Approximate values: calculated results with some random noise added.

The upper-bound migration barrier for 3D percolation obtained with approximate r²SCAN for titanium-vacancy-assisted migration of titanium-site manganese in TiSi2 (Fddd, No. 70, C54) is about 4.6 eV.
What does approximate HSE06 give for the ε(+/0) − Ev of an yttrium atom occupying an aluminum lattice site neighboring an aluminum vacancy defect in α-Al2O3 (R-3c, No. 167) (remark: Y_Al–v_Al(+1) can rearrange into a lower defect; the host may rearrange around Y_Al–v_Al(+1); Y_Al–v_Al can rearrange into a lower defect)? 0.4 eV.
When a Ti(0001) contact to AlSb(111)B (remark: this method failed a lab check: a barrier's change between two metals on one substrate) is treated with approximate r²SCAN+rVV10 with HSE06 band edges, the p-type barrier height is -0.43 eV.
The approximate r²SCAN number for the binding energy for Li_Ga⁰ + Sn_Ga⁺ → (Li_Ga–Sn_Ga)⁺ (positive if bound) of Li on Ga's site next to Sn on Ga's site in wurtzite GaN (P63mc) is about 0.27 eV.
